1. a-YBOx (Y:B = 60:40): ML-r2SCAN+rVV10 (remark: a learned potential made the glass) Young's modulus E 98 GPa
2. amorphous Ge45As11S28Se16: ML-r2SCAN+rVV10 (remark: a learned potential made the glass) Young's modulus E 34.4 GPa
3. amorphous Si25S59Te16: ML-r2SCAN+rVV10 (remark: a learned potential made the glass) Young's modulus E 12.6 GPa
4. amorphous Ca58Y42 oxide: ML-r2SCAN+rVV10 (remark: a learned potential made the glass) Young's modulus E 83 GPa
5. amorphous Zr87Al13 oxynitride with 50% N: ML-r2SCAN+rVV10 (remark: a learned potential made the glass) Young's modulus E 152 GPa
6. Ta0.54Zn0.23Al0.23 metallic glass: ML-r2SCAN (remark: a learned potential made the glass; the modulus is about 15% above a fully relaxed glass's) Young's modulus E 146 GPa
7. a-Si0.74B0.09Hf0.09Mg0.08O1.88: ML-r2SCAN+rVV10 (remark: a learned potential made the glass) Young's modulus E 66 GPa
8. a-Se0.49Te0.31Ge0.11Sb0.09: ML-r2SCAN+rVV10 (remark: a learned potential made the glass) Young's modulus E 16.8 GPa
9. amorphous silicon boron aluminum oxynitride (Si0.63B0.25Al0.12O1.21N0.403): ML-r2SCAN+rVV10 (remark: a learned potential made the glass) Young's modulus E 92 GPa
10. amorphous Fe88Ti12 oxide: ML-r2SCAN+rVV10 (remark: a learned potential made the glass) Young's modulus E 106 GPa
11. a-Ti0.59Se0.27La0.14: ML-r2SCAN+rVV10 (remark: a learned potential made the glass) Young's modulus E 79 GPa
12. amorphous In61W21Sn18 oxide: ML-r2SCAN+rVV10 (remark: a learned potential made the glass) Young's modulus E 94 GPa
13. a-Al0.51Ti0.26B0.23O1.63: ML-r2SCAN+rVV10 (remark: a learned potential made the glass) Young's modulus E 120 GPa
14. a-Zr0.42Sb0.27P0.19As0.12: ML-r2SCAN+rVV10 (remark: a learned potential made the glass) Young's modulus E 79 GPa
15. a-Ge0.34Te0.31Se0.27Sb0.08: ML-r2SCAN+rVV10 (remark: a learned potential made the glass) Young's modulus E 22.9 GPa
16. amorphous Fe47Co29B24: ML-r2SCAN (remark: a learned potential made the glass; the modulus is about 15% above a fully relaxed glass's) Young's modulus E 188 GPa
17. a-Ni0.44Si0.36B0.2: ML-r2SCAN (remark: a learned potential made the glass; the modulus is about 15% above a fully relaxed glass's) Young's modulus E 154 GPa
18. a-BNH (atomic ratio B:N:H = 23:52:25, ρ = 2.099 g/cm³): ML-r2SCAN+rVV10 (remark: a learned potential made the glass) Young's modulus E 131 GPa
19. a-SnZrSiOx (Sn:Zr:Si = 69:23:8): ML-r2SCAN+rVV10 (remark: a learned potential made the glass) Young's modulus E 124 GPa
20. amorphous Co81B9Y10: ML-r2SCAN (remark: a learned potential made the glass; the modulus is about 15% above a fully relaxed glass's) Young's modulus E 126 GPa
21. a-Si0.68Ba0.26B0.06O1.71: ML-r2SCAN+rVV10 (remark: a learned potential made the glass) Young's modulus E 51.6 GPa
22. a-Ge0.48Te0.3Se0.22: ML-r2SCAN+rVV10 (remark: a learned potential made the glass) Young's modulus E 28.5 GPa
23. a-Sr0.52B0.22H0.15N0.11 (ρ = 2.042 g/cm³): ML-r2SCAN+rVV10 (remark: a learned potential made the glass) Young's modulus E 31.4 GPa
24. amorphous In23Ge7S70: ML-r2SCAN+rVV10 (remark: a learned potential made the glass) Young's modulus E 27.0 GPa